Machine-learning estimates, not calculations

[ML-predicted r2SCAN+rVV10] F-43m CdTe(100) on P63/mmc BaAgP(10-10): work of separation = 0.78 J/m²
[ML-predicted r2SCAN+rVV10] NdGa2(10-11) [P6/mmm] with a gadolinium antimonide (100) [Fm-3m] overlayer: work of separation = 1.51 J/m²
[ML-predicted r2SCAN+rVV10] nickel(100) [Fm-3m] with a ZrPtGe(001) [Pnma] overlayer: work of separation = 4.05 J/m²
[ML-predicted r2SCAN+rVV10] V2MoO8(010) [Cmm2] with a thorium(111) [Fm-3m] overlayer (remark: this method failed a lab check: work of separation): work of separation = 4.2 J/m²
[ML-predicted r2SCAN+rVV10] tellurium dioxide (101) [P4_12_12] with an iron diselenide (010) [Pnnm] overlayer: work of separation = 0.36 J/m²
[ML-predicted r2SCAN+rVV10] barium oxide (100) [Fm-3m] with a Sr2Ru3O10(10-1) [C2/m] overlayer (remark: this method failed a lab check: work of separation): work of separation = 0.94 J/m²
[ML-predicted r2SCAN+rVV10] BaCu2Se2(001) [Pnma] with a tantalum disilicide (0001) [P6_422] overlayer (remark: this method failed a lab check: work of separation): work of separation = 2.26 J/m²
[ML-predicted r2SCAN+rVV10] calcium(001) bonded to calcium tungstate (001) (remark: this method failed a lab check: a work of adhesion's change between two substrates): work of separation = 1.27 J/m²
[ML-predicted r2SCAN+rVV10] SrN6(011) [Fddd] with a zinc gallate (110) [Fd-3m] overlayer: work of separation = 1.13 J/m²
[ML-predicted r2SCAN+rVV10] Al(001) on C-ended WC(0001) (tungsten carbide structure) (remark: this method has passed no lab check, and failed one on pairs that react): work of separation = 5.71 J/m²
[ML-predicted r2SCAN+rVV10] Fm-3m VN(100) on P42/mnm TaO2(100): work of separation = 1.8 J/m²
[ML-predicted r2SCAN+rVV10] copper indium sulfide (110) [I-42d] with a lanthanum tristannide (110) [Pm-3m] overlayer (remark: this method failed a lab check: work of separation): work of separation = 1.09 J/m²
[ML-predicted r2SCAN+rVV10] MgO2H2(0001) [P-3m1] with a CaZn2P2(0001) [P-3m1] overlayer: work of separation = 0.33 J/m²
[ML-predicted r2SCAN+rVV10] lead sulfide (110) [Fm-3m] with a Sr3SiO(100) [Pnma] overlayer: work of separation = 1.31 J/m²
[ML-predicted r2SCAN+rVV10] P6/mmm ThIr5(11-21) on Pmc21 AlGaN2(010) [wurtzite (10-10)] (remark: this method failed a lab check: work of separation): work of separation = 3.02 J/m²
[ML-predicted r2SCAN+rVV10] indium phosphide (100) [F-43m] with a lead(110) [Fm-3m] overlayer (remark: this method failed a lab check: work of separation): work of separation = 0.96 J/m²
[ML-predicted r2SCAN+rVV10] pentamolybdenum trisilicide (101) [I4/mcm] with a zirconium monogermanide (010) [Pnma] overlayer: work of separation = 3.24 J/m²
[ML-predicted r2SCAN+rVV10] P63/mmc Ti2AlN(0001) on Fd-3m LaMg2(111): work of separation = 2.78 J/m²
[ML-predicted r2SCAN+rVV10] Pm-3m HfRu(110) on Pnnm OsSb2(010) (remark: this method failed a lab check: work of separation): work of separation = 2.52 J/m²
[ML-predicted r2SCAN+rVV10] Ce(111) on TiO2(001) (anatase structure) (remark: this method failed a lab check: a work of adhesion's change between two substrates): work of separation = 2.38 J/m²
[ML-predicted r2SCAN+rVV10] KSmS2(10-14) [R-3m] with a Pd7Se2(001) [P2_1/c] overlayer (remark: this method failed a lab check: work of separation): work of separation = 1.02 J/m²
[ML-predicted r2SCAN+rVV10] P42/nmc ZrO2(101) on F-43m BN(110): work of separation = 1.44 J/m²
[ML-predicted r2SCAN+rVV10] zirconium ditelluride (0001) [P-3m1] with a platinum silicide (100) [Pnma] overlayer: work of separation = 0.67 J/m²
[ML-predicted r2SCAN+rVV10] lanthanum oxysulfide (01-11) [P-3m1] with a cobalt disilicide (110) [Fm-3m] overlayer (remark: this method failed a lab check: work of separation): work of separation = 1.06 J/m²
[ML-predicted r2SCAN+rVV10] Fm-3m YH2(111) on P63/mmc MoSe2(0001) (remark: this method failed a lab check: work of separation): work of separation = 0.72 J/m²
[ML-predicted r2SCAN+rVV10] V3Ge(110) [Pm-3n] with a LaMg3(111) [Fm-3m] overlayer: work of separation = 2.87 J/m²
[ML-predicted r2SCAN+rVV10] I4/mmm TiAl3(101) on Cmcm ZrGe2(010): work of separation = 3.01 J/m²
[ML-predicted r2SCAN+rVV10] magnesium sulfide (100) [Fm-3m] with a zinc aluminate (100) [Fd-3m] overlayer: work of separation = 1.4 J/m²
[ML-predicted r2SCAN+rVV10] Pcca BiGaO3(001) on P21/c Bi2O3(010): work of separation = 0.55 J/m²
[ML-predicted r2SCAN+rVV10] titanium dioxide (112) [I4_1/amd] with a barium calcium tungstate (110) [I4/m] overlayer: work of separation = 1.1 J/m²
[ML-predicted r2SCAN+rVV10] R-3m LiCoO2(0001) on P-3m1 BaMg2Bi2(0001): work of separation = 1.32 J/m²
[ML-predicted r2SCAN+rVV10] I4/mcm KN3(112) on Ibam SiSe2(010): work of separation = 0.18 J/m²